Estimates from a network trained on simulations (not first-principles results):

ML-r2SCAN+rVV10 run on MgAg2Au9 in P4/mmm finished: density = 16.2 g/cm³
ML-r2SCAN+U run on Ca4V3O7 in Immm finished: widest phonon gap = 1 cm-1